All values below are estimates from a machine-learned model of what the named method would give, not calculations or measurements. Some random noise has been added.

If you need the interfacial segregation energy (energy at the preferred interface site, taking the semiconductor interior as zero) for the Li interstitial at the interface between Sr and Si(001) (remark: an idealized interface), estimated r2SCAN gives 0.01 eV.
Checked the estimated r2SCAN minimum segregation energy (interface minus semiconductor interior, at the most favourable site) for one Ga atom in place of a host Ge atom where CoSi (FeSi type) meets Ge(001) (remark: an idealized interface) and got -0.3 eV.
Based on estimated r2SCAN, the minimum segregation energy (interface minus semiconductor interior, at the most favourable site) for CaGe (CrB type) on Ge(110) with the Al_i defect at the interface (remark: an idealized interface) is estimated at -1.13 eV.
If you need the bulk-to-interface segregation energy for an extra Mo atom between lattice sites at the BaGe6/Si(001) interface (remark: an idealized interface), estimated r2SCAN gives -1.5 eV.
The estimated r2SCAN value of the solute segregation energy (energy with the dopant at its preferred interface site less that with it in the semiconductor) for In on the Si sublattice at the IrSi/SiGe(110) interface (remark: an idealized interface) is -0.2 eV.
If estimated r2SCAN is used for the VGe2/Si(111) interface with an extra Pt atom between lattice sites (remark: an idealized interface), the resulting segregation energy (energy change on moving the dopant from inside the semiconductor to its most stable interface site) is -1.99 eV.
The predicted dopant segregation energy (best interface site relative to the semiconductor interior, negative if the interface is preferred) for a single As atom replacing Si at an interface site in the amorphous Sc0.9Hf0.1O1.55/Si(001) stack (remark: an idealized interface; a learned potential made the glass), using estimated r2SCAN, is -0.6 eV.
The value we adopt for the estimated r2SCAN interface segregation energy (referenced to the dopant inside the semiconductor, negative if the best interface site attracts it) of a single Hf interstitial at the boundary between Ge(111) and a film of Zr3Si2 (remark: an idealized interface) is -3.1 eV.
In estimated r2SCAN, the best-site segregation energy (interface minus semiconductor interior) associated with the Zn_Si substitutional defect at the interface between amorphous Si0.6Ca0.4O1.16N0.29 and SiGe(001) (remark: an idealized interface; a learned potential made the glass) is about 0.1 eV.
For Li at an interstitial site sitting between the ZrH (relaxed from COD 1540981) film and the Si(110) surface (remark: an idealized interface), the estimated r2SCAN energy of segregation (dopant at the optimal interface site minus dopant in the semiconductor) is about -0.2 eV.
When the LaGe (relaxed from COD 7222537)/Si(110) heterointerface hosting Ni at an interstitial site (remark: an idealized interface) is treated with estimated r2SCAN, the bulk-to-interface segregation energy is -1.7 eV.
At the estimated r2SCAN level, the best-site segregation energy (interface minus semiconductor interior) for interstitial Al at the interface of Yb3Ge5 (AlB2 type with ordered vacancies) on SiGe(001) (remark: an idealized interface) is about -3.3 eV.
[estimated r2SCAN] The bulk-to-interface transfer energy (dopant energy at the best interface site minus that in the semiconductor) for a single As atom replacing Si in the interfacial region of ScIr/Si(110) (remark: an idealized interface) is about -1.3 eV.
The entry for S occupying one Si site placed at the Ti3Pd5-on-Si(110) interface (remark: an idealized interface) records the estimated r2SCAN best-site segregation energy as -1.5 eV.
According to estimated r2SCAN, the best-site segregation energy for the RhGa/SiGe(110) heterointerface hosting Zn on a host lattice site (remark: an idealized interface) equals -1.03 eV.
For the W/Si(110) heterointerface hosting Ga on a host lattice site (remark: an idealized interface), the best-site segregation energy (interface minus semiconductor interior) expected from estimated r2SCAN is -0.5 eV.
Applied to Bi occupying one Si site sitting between the TiSi film and the SiGe(110) surface (remark: an idealized interface), estimated r2SCAN gives the segregation energy (best interface site versus semiconductor bulk, negative values favour pile-up) as -2.1 eV.
In this work, the bulk-to-interface segregation energy for an interstitial W atom at the plane of contact between Yb and Ge(110) (remark: an idealized interface) at the estimated r2SCAN level is about -2.3 eV.
